Machine-learning estimates, not calculations

Formula & Functional & Separation work [J/m²] \\
\hline
Sr2In2O5 (100) on a LiI (100) substrate & ML-r2SCAN+rVV10 & 0.7 \\
P63/mmc C(0001) on Cmcm ScGe(010) & ML-r2SCAN+rVV10 & 0.5 \\